Task: estimate the ML-r2SCAN+rVV10 result for Sr2CdTeSe2 in #62.
Answer: phonon contribution to the Helmholtz free energy (T = 298 K) -55 meV atom⁻¹

Task: estimate the ML-r2SCAN result for calcium platinum arsenide (Ca3PtAs2) in #62.
Answer: density 5.37 g/cc